A fitted model's guesses for possibly hypothetical materials (not first-principles results):

ML-r2SCAN+U run on monoclinic SrZnV2O6 (space group Cm) finished: shear modulus μ = 42 GPa